Estimated by a model fitted to DFT

Compound & Theory & Remark & Work per unit area to separate the interface into two free surfaces [J m⁻²] \\
\hline
Pb (111)/ZrW$_2$ (111) junction & ML-predicted r2SCAN+rVV10 & - & 2.98 \\
BaAg$_2$ (011)/Li$_3$PO$_4$ (100) junction & ML-predicted r2SCAN+rVV10 & this method failed a lab check: work of separation & 0.57 \\
R-3c AlF3(0001) on Pnnm FeP2(010) & ML-predicted r2SCAN+rVV10 & - & 0.81 \\
C2/m PaOBr3(10-1) on P-3m1 La2O2S(01-11) & ML-predicted r2SCAN+rVV10 & - & 0.38 \\
Fm-3m NbC(100) on Fm-3m TiC(100) & ML-predicted r2SCAN+rVV10 & - & 4.03 \\
AcH$_2$ (111)/MgB$_4$ (100) junction & ML-predicted r2SCAN+rVV10 & this method failed a lab check: work of separation & 1.49 \\
TiO$_2$ (101) [P4$_2$/mnm]/SrGeTeO$_6$ (11$\bar{2}$0) junction & ML-predicted r2SCAN+rVV10 & - & 1.5 \\
MgBe$_2$N$_2$ (10$\bar{1}$1)/CsS (011) junction & ML-predicted r2SCAN+rVV10 & - & 0.31 \\
Nb$_5$Ge$_3$ (211)/SrO (100) junction & ML-predicted r2SCAN+rVV10 & this method failed a lab check: work of separation & 1.19 \\
SnTe (111)/Si (111) junction & ML-predicted r2SCAN+rVV10 & - & 1.21 \\
P63/mmc Ti(0001) on Cmcm Fe3Al2Si4(010) & ML-predicted r2SCAN+rVV10 & - & 4.04 \\
TiSb$_2$ (101)/ZnSe (110) junction & ML-predicted r2SCAN+rVV10 & this method failed a lab check: work of separation & 0.7 \\
WB$_2$ (0001)/PtTe (0001) junction & ML-predicted r2SCAN+rVV10 & - & 2.24 \\
BaMg$_2$As$_2$ (0001)/WSe$_2$ (0001) junction & ML-predicted r2SCAN+rVV10 & - & 0.43 \\
tetragonal Pb2ZrTiO6(110) [perovskite (100)]/rhombohedral LiCoO2(10-14) & ML-predicted r2SCAN+rVV10 & - & 2.29 \\
I4/mmm TiAl3(101) on I4/mmm Sr2TiO4(001) & ML-predicted r2SCAN+rVV10 & this method failed a lab check: work of separation & 1.14 \\
CoGa (110)/KNO$_3$ (11$\bar{2}$0) junction & ML-predicted r2SCAN+rVV10 & this method failed a lab check: work of separation & 0.53 \\
LaS (100)/HoTe (100) junction & ML-predicted r2SCAN+rVV10 & - & 1.31 \\
P63/mcm Sc5Ge3(10-10) on F-43m AlAs(110) & ML-predicted r2SCAN+rVV10 & this method failed a lab check: work of separation & 2.06 \\
P-6m2 MoC(10-10) on I-42m Cu2CdSnTe4(001) & ML-predicted r2SCAN+rVV10 & this method failed a lab check: work of separation & 1.26 \\
Pm (0001)/hexagonal MoS$_2$ (0001) junction & ML-predicted r2SCAN+rVV10 & this method failed a lab check: work of separation & 1.66 \\
Cc Cu2SiS3(010) on Fm-3m CaO(100) & ML-predicted r2SCAN+rVV10 & - & 0.85 \\
ZrCl$_2$ (0001)/SrBiO$_3$ (011) junction & ML-predicted r2SCAN+rVV10 & - & 0.2 \\
Hf$_2$Te (100)/Co$_2$Si (001) junction & ML-predicted r2SCAN+rVV10 & - & 2.88 \\